Estimates, from a fitted model

For each compound: ML-estimated hardness [GPa]; ML-estimated formation enthalpy per atom [eV/atom]; ML-estimated Debye temperature [K]
Cu5Bi8: 1.97 0.03 141
Mg7Ru6: 3.74 -0.05 346
FePS4: 2.53 -0.43 273
Ag0.81Mn2.19: 2.68 0.04 313
Al1.6Ir0.91Se0.4: 7.5 -0.83 335
Ga1.9Sn0.1O3: 12.6 -2.22 543
C2Fe2Mo: 13.5 -0.02 546
Lu3Ga5O12: 14.7 -2.91 505